Approximate values: calculated results with some random noise added.

In approximate HSE06 hybrid DFT, the pairing energy (Li_Al′′ + Y_Al× ⇌ (Li_Al-Y_Al)′′, positive = bound) associated with the Y_Al–Li_Al center in wurtzite aluminum nitride is -0.4 eV.
Within the approximate r2SCAN+rVV10 with HSE06 band edges approximation, the ΔE_c (YOI relative to MoS2) for YOI/MoS2 bilayer takes the value 1.7 eV.
For aluminum hopping between interstitial positions in monoclinic zirconia (P2_1/c, triply positive), the activation barrier for 3D migration (upper bound) at the approximate r2SCAN meta-GGA level of theory is about 2.68 eV.
The approximate r2SCAN with HSE06 band edges value of the hole barrier height for Ta3Sn on N-terminated diamond(110) (remark: this method failed its lab check) is about 2.35 eV.
Approximate HSE06 hybrid DFT puts the E_seg (from bulk Ge) for the Si0.5Ge0.5/Ge(001) heterojunction with Br incorporated interstitially at the interface (1.55×10¹⁴ cm⁻²) (remark: the alloy is an ordered stand-in) at about -0.08 eV.
Going by approximate r2SCAN+rVV10 with HSE06 band edges, the ΔE_v (Ba2NF relative to LaScO3) for rhombohedral Ba2NF(10-14) grown on orthorhombic LaScO3(001) should be about 2.25 eV.
With the approximate HSE06 hybrid DFT functional, the (0 0 1) in-plane migration barrier for the oxygen–vacancy pair moving on the sulfur sublattice in bulk 2H-molybdenum disulfide (P6_3/mmc, net charge 0) (remark: At the highest saddle the closed shell isn't the lowest electronic state; If the spin changes on the way, to 2 unpaired electrons, the barrier in r2SCAN could be as low as 2.74 eV; If the spin changes on the way, to 2 unpaired electrons, the barrier in HSE06 could be as low as 2.54 eV) works out to about 2.50 eV.
Note on the V_O–Sr_Hf center in HZO (Pc, chemically ordered alloy): metastable (2-/3-) charge transition level below the CBM with approximate HSE06 hybrid DFT is 0.02 eV.
For the C_B–Be_B center in cubic boron nitride, the approximate HSE06 hybrid DFT pairing energy (neutral pair from neutral constituents, positive = bound) is about 5.71 eV.
Note on Li as an interstitial at the interface of GaAs on Ge(001) (1.55×10¹⁴ per cm²): E_seg (from bulk Ge) with approximate HSE06 hybrid DFT is -0.16 eV.
The approximate HSE06 + SOC value of the shift in the Schottky barrier for electrons for the Si0.5Ge0.5/amorphous Ti0.33(Si,Ge)0.67 interface (sample 4) with Ga in place of Si at site 1 of layer 2 (neighboring atoms: 1 Ge and 3 Si) is 0.2 eV.
Based on approximate r2SCAN meta-GGA, the segregation energy from bulk Si0.5Ge0.5 for substitutional As on Ge or Si sites at the Si0.5Ge0.5/Si(001) interface (0.84×10¹⁴ cm⁻²) (remark: the alloy is an ordered stand-in) is estimated at about -0.09 eV.
This section concerns substitutional Bi on Ge or Si sites at the Si0.75Ge0.25/Si(110) interface (1.19×10¹⁴ cm⁻²) (remark: the alloy is an ordered stand-in), whose E_seg (from bulk Si) in approximate r2SCAN meta-GGA is about -0.02 eV.
Entry for In migration by the vacancy mechanism in Ir (Fm-3m, fcc, on Ir's site, paired with a vacancy of Ir): approximate r2SCAN meta-GGA binding energy of the solute-vacancy pair (positive when bound) = about 0.4 eV.
What does approximate r2SCAN+rVV10 with HSE06 band edges give for the ΔE_c (SnS2 relative to MoO3) of SnS2/MoO3 bilayer? about 2.0 eV.
For a Σ5(210) grain boundary in iridium with sulfur segregated to interstitial site 1, we find the approximate r2SCAN (Ansatz, on a learned potential's structure, mesh ang: 32, spin orbit: True) grain boundary segregation energy per defect to be -1.4 eV.
